Estimates, from a fitted model

ML-estimated band gap [eV]
Cd0.99Cu0.01Te | 1.49
TlIn0.4Al0.6Te2.04 | 1.09
Cmc21 InAg5O4 | 1.56
NaCaSb | 1.37
Ce4PbSb2S10 | 1.53
CeNaRb2Cl6 | 3.65
Rb2SnBr3I3 | 1.62
In3Ti2Li15K4S18 | 2.66
BiS0.9Se0.1I | 1.50
AlVPb2O6 | 2.92
P2Ge | 1.47
CuW0.6Te0.4O4 | 2.38
MoS2Br12 | 1.87
BaGa2GeTe0.4Se5.6 | 2.21
HfS1.86Te0.14 | 1.28
La0.95Nd0.05OBiSe2 | 0.72